These calculated values have been blurred a little, so none is exact

Compound  Case  Theory  Remark  Defect-pair binding energy for Cd_Ga(-1) + v_Ga(-1) → Cd_Ga–v_Ga(-2) [eV]
wurtzite GaN  complex of Cd on the Ga site and a Ga vacancy  approximate HSE06  Cd_Ga–v_Ga can rearrange into a lower defect  -0.13